Learned estimates of DFT results for materials that may not exist:

Te₃Tl on an AlN(0001̄) substrate was studied in ML-r2SCAN, where its interface energy equals 1.78 J/m². CsNpNbO₆ [No. 74] was studied in ML-r2SCANh, where its predicted band gap equals 2.81 eV. Within ML-r2SCAN+rVV10, VAgGeMoS₅ [No. 6] is found to have an energy of formation of -0.73 eV per atom. Within ML-r2SCAN, the (112) surface of Ge(SeO3)2 [P21/c] (from the bulk band edges) is found to have an ionization potential of 8.38 eV. Within ML-r2SCAN+rVV10, NaZn(OH)3·3H2O [P-1] is found to have a shear modulus of 10.7 GPa. Within ML-r2SCAN+U, Li3MnRhSe6 [C2] is found to have an energy of formation of -0.83 eV per atom. P4/nmm NdSF(001) on P63mc CdS(0001)A was studied in ML-r2SCAN+rVV10 with HSE06 band edges (remark: 4f levels left out), where its valence offset (film less substrate) equals -0.51 eV. ScInCo₄ [No. 216] was studied in ML-r2SCAN, where its shear modulus equals 38.4 GPa.